All results below come from a machine-learned surrogate that estimates what the named method would give; none is a calculation or measurement. Some random noise has been added.

ML-HSE06 | a single Ru interstitial as a nearest neighbour of Br occupying one Si site in SiGe, ordered as zinc blende (the real alloy is random) (remark: all defects neutral) | defect-pair binding energy | 1.9 eV
The entry for a monovacancy with two Zn substituted in its first shell in germanium with an extra Ru atom between lattice sites attached (remark: all defects neutral) records the ML-HSE06 incremental interstitial binding energy as 2.5 eV.
Method: ML-HSE06; property: association energy (energy released on pairing, with all species neutral); structure: the O-on-Ge substitution as a nearest neighbour of the Ge vacancy in SiGe; value: 2.2 eV.
Entry for the Bi(0001)/rutile-type SiO2(110) boundary decorated with 4.0 atoms of Ti per square nanometre (remark: this method failed a lab check: a work of adhesion's change between two substrates): ML-r2SCAN+rVV10 interfacial work of separation = 0.61 J/m².
Evaluating the relaxed separation work (lower of the values for leaving the impurity on the film or on the substrate) for Cr(110) in contact with Co2Si-type Ni2Si(100) across an interface containing 3.9 P atoms per square nanometre (remark: this method has passed no lab check, and failed one on pairs that react) with ML-r2SCAN+rVV10 gives 3.07 J/m².
The ML-r2SCAN best-site segregation energy (interface minus semiconductor interior) for interstitial W at the amorphous SiO2/Si(001) interface (remark: an idealized interface; a learned potential made the glass) is 0.4 eV.
Using ML-HSE06, we find that the binding energy (neutral pair relative to its separate neutral parts, positive if bound) for the nearest-neighbour configuration of the Ni-on-Si substitution and substitutional Ag on the Ge site in SiGe (F-43m) is 0.77 eV.
For the Pd_i defect held at a vacancy decorated with three Se on adjacent substitutional sites in Si (remark: all defects neutral), ML-HSE06 gives the incremental interstitial binding energy as 1.8 eV.
Based on ML-HSE06, the pair binding energy (neutral charge states, negative if unbound) for zinc-blende BAs with one Ti atom in place of a host B atom sitting right next to one C atom in place of a host B atom is estimated at 0.75 eV.
With the ML-r2SCAN functional, the solute segregation energy (energy with the dopant at its preferred interface site less that with it in the semiconductor) for an interface between YCu2 and SiGe(001) containing an interstitial Pd atom (remark: an idealized interface) works out to -2.33 eV.
With ML-HSE06, the neutral-pair binding energy for Fe occupying one B site adjacent to an extra O atom between lattice sites in BAs is 1.2 eV.
For the relaxed film-substrate work of separation for W(110) on Nb2C(0001) (anti-CdI2 structure) with N at 7.1 atoms per nm² between them (remark: this method has passed no lab check, and failed one on pairs that react), the ML-r2SCAN+rVV10 value is 4.3 J/m².
